Estimated by a model fitted to DFT

crystal & space group & system & theory & result \\
\hline
4H-SiC & - & S_Si substitutional defect paired with the Cl-on-C substitution at nearest-neighbour distance & ML-estimated HSE06 & complex binding energy with E_F at mid-gap 0.78 eV \\
HfO2 & P21/c & Se(i), q = +6, monoclinic & ML-HSE06 & rate-limiting migration barrier 2.8 eV \\